Rough figures, taken from calculations and perturbed at random

Calculations on Y on Hf's site next to Zr on Hf's site in ferroelectric orthorhombic HfO2 with approximate HSE06 yield a fixed-charge binding energy (q = 0) of 0.02 eV.